A fitted model's guesses for known or invented materials (not first-principles results):

When TiSi on N-terminated diamond(001) is calculated with ML-r2SCAN with HSE06 band edges (remark: this method failed a lab check), the n-type Schottky barrier is 3.35 eV.
We ran ML-r2SCAN with HSE06 band edges on Ta2AlC deposited on GaN(10-10) (remark: this method failed a lab check) and found that its n-type Schottky barrier is 0.70 eV.
We ran ML-r2SCAN with HSE06 band edges on LaOs2 deposited on SiGe(100) (remark: this method failed a lab check) and found that its n-type Schottky barrier is 0.47 eV.
When MoIr3 on Ge(110) is calculated with ML-r2SCAN with HSE06 band edges (remark: this method failed a lab check), the n-type Schottky barrier is 0.50 eV.
When Hf5Si3 deposited on Si(100), with C segregated at the interface is calculated with ML-r2SCAN with HSE06 band edges (remark: this method failed a lab check), the n-type Schottky barrier is 0.31 eV.
We ran ML-r2SCAN with HSE06 band edges on ScSn2 on CdSe(0001) (remark: this method failed a lab check) and found that its n-type Schottky barrier is -0.53 eV.
We ran ML-r2SCAN with HSE06 band edges on ZrPt3 deposited on H-terminated diamond(110) (remark: this method failed a lab check) and found that its n-type Schottky barrier is 4.88 eV.
We ran ML-r2SCAN with HSE06 band edges on Mo2B on Si(111) (remark: this method failed a lab check) and found that its n-type Schottky barrier is 0.50 eV.
We ran ML-r2SCAN with HSE06 band edges on PdSn deposited on Si(111), with Bi segregated at the interface (remark: this method failed a lab check) and found that its n-type Schottky barrier is 0.51 eV.
We ran ML-r2SCAN with HSE06 band edges on GdB6 deposited on 3C-SiC(100) (remark: this method failed a lab check; 4f levels left out) and found that its n-type Schottky barrier is 0.48 eV.
We ran ML-r2SCAN with HSE06 band edges on V5Si3 deposited on Cd2SeTe(110) (remark: this method failed a lab check) and found that its n-type Schottky barrier is -0.28 eV.
We ran ML-r2SCAN with HSE06 band edges on VNi3 deposited on AlGaN2(0001) (remark: this method failed a lab check) and found that its n-type Schottky barrier is 1.64 eV.
When ReSi deposited on c-BN(001) is calculated with ML-r2SCAN with HSE06 band edges (remark: this method failed a lab check), the n-type Schottky barrier is 3.11 eV.
When Nb3Ga on AlAs(110) is calculated with ML-r2SCAN with HSE06 band edges (remark: this method failed a lab check), the n-type Schottky barrier is 0.69 eV.
When Ta2C deposited on c-BN(001) is calculated with ML-r2SCAN with HSE06 band edges (remark: this method failed a lab check), the n-type Schottky barrier is 2.81 eV.
We ran ML-r2SCAN with HSE06 band edges on WB2 deposited on InAlAs2(001) (remark: this method failed a lab check) and found that its n-type Schottky barrier is 0.47 eV.
When TaPt3 deposited on GaN(10-10) is calculated with ML-r2SCAN with HSE06 band edges (remark: this method failed a lab check), the n-type Schottky barrier is 0.88 eV.
We ran ML-r2SCAN with HSE06 band edges on Mo3Os deposited on Si(100) (remark: this method failed a lab check) and found that its n-type Schottky barrier is 0.53 eV.
We ran ML-r2SCAN with HSE06 band edges on Hf2Ga deposited on diamond(111) (remark: this method failed a lab check) and found that its n-type Schottky barrier is 4.10 eV.
We ran ML-r2SCAN with HSE06 band edges on YNi3 deposited on SiGe(100) (remark: this method failed a lab check) and found that its n-type Schottky barrier is 0.42 eV.
When ScRh3 deposited on Si(110), with Se segregated at the interface is calculated with ML-r2SCAN with HSE06 band edges (remark: this method failed a lab check), the n-type Schottky barrier is 0.46 eV.
We ran ML-r2SCAN with HSE06 band edges on AuSb2 deposited on β-Ga2O3(001) (remark: this method failed a lab check) and found that its n-type Schottky barrier is 1.02 eV.
We ran ML-r2SCAN with HSE06 band edges on TiRh3 deposited on BAs(001) (remark: this method failed a lab check) and found that its n-type Schottky barrier is 1.34 eV.
We ran ML-r2SCAN with HSE06 band edges on VPd3 deposited on 6H-SiC(000-1) (remark: this method failed a lab check) and found that its n-type Schottky barrier is 1.04 eV.
We ran ML-r2SCAN with HSE06 band edges on Ti2N deposited on Si(100), with Li segregated at the interface (remark: this method failed a lab check) and found that its n-type Schottky barrier is 0.36 eV.
We ran ML-r2SCAN with HSE06 band edges on ScRh3 deposited on BP(001) (remark: this method failed a lab check) and found that its n-type Schottky barrier is 1.09 eV.
We ran ML-r2SCAN with HSE06 band edges on Ni3Sn4 deposited on β-Ga2O3(-201) (remark: this method failed a lab check) and found that its n-type Schottky barrier is 0.70 eV.
When AuCu3 deposited on BP(110) is calculated with ML-r2SCAN with HSE06 band edges (remark: this method failed a lab check), the n-type Schottky barrier is 1.29 eV.
When ErSi on H-terminated diamond(111) is calculated with ML-r2SCAN with HSE06 band edges (remark: this method failed a lab check; 4f levels left out), the n-type Schottky barrier is 3.87 eV.
We ran ML-r2SCAN with HSE06 band edges on Pd2As deposited on AlN(0001) (remark: this method failed a lab check) and found that its n-type Schottky barrier is 2.50 eV.
We ran ML-r2SCAN with HSE06 band edges on MgB2 deposited on AlGaN2(10-10) (remark: this method failed a lab check) and found that its n-type Schottky barrier is 1.98 eV.
When La2Sn5 deposited on AlN(0001) is calculated with ML-r2SCAN with HSE06 band edges (remark: this method failed a lab check), the n-type Schottky barrier is 2.27 eV.